Q: What does ML-r2SCAN meta-GGA give for Nb$_3$La$_2$ (space group I4/mmm, #139)?
A: The states at Fermi level is 1.1 per eV per atom.

Task: estimate the ML-GGA-PBEsol result for Ba$_2$Rh (space group I4$_1$/amd, #141).
Answer: states at Fermi level 0.8 per eV per atom

Task: estimate the ML-r2SCAN meta-GGA result for Al2CN (space group P-4m2).
Answer: states at Fermi level 0.23 per eV per atom

Task: estimate the ML-r2SCAN meta-GGA result for Ba$_2$YGa$_3$Sn$_4$ (space group P$\bar{4}$m2, #115).
Answer: states at Fermi level 0.45 per eV per atom